{"formula": "BiCaNbO₅", "sg": "#2", "xc": "ML-r2SCAN meta-GGA", "gap slope with pressure [meV/GPa]": -41}
{"formula": "Mn2InF6", "sg": "Pnnm", "xc": "ML-r2SCAN meta-GGA", "gap slope with pressure [meV/GPa]": -38}
{"formula": "sodium manganese silicate (Na₂MnSiO₄)", "sg": "#7", "xc": "ML-r2SCAN+U", "gap slope with pressure [meV/GPa]": 26}
{"formula": "AsGe₂Sb₃Zn₂", "sg": "#5", "xc": "ML-r2SCAN+rVV10", "gap slope with pressure [meV/GPa]": 87}